Estimated by a model fitted to DFT

With ML-predicted hybrid DFT (HSE06), we obtain for F_i–Co_i in monoclinic HfO2 (P2_1/c) (remark: shallow levels aren't counted) a charge-state transition level (0/1+) referenced to the VBM of 3.04 eV.
With estimated hybrid DFT (HSE06), we obtain for Te_Si–Sn_C in 4H-SiC (P6_3mc) an E_bind (Sn_C (q = 0) + Te_Si (q = 0) -> (Sn_C-Te_Si) (q = 0), positive = bound) of 0.33 eV.
Calculations on Al_i–La_Al in θ-Al2O3 with ML-hybrid DFT (HSE06) yield an E_bind (La_Al (q = 0) + Al_i (q = -1) -> (La_Al-Al_i) (q = -1), positive = bound) of 0.91 eV.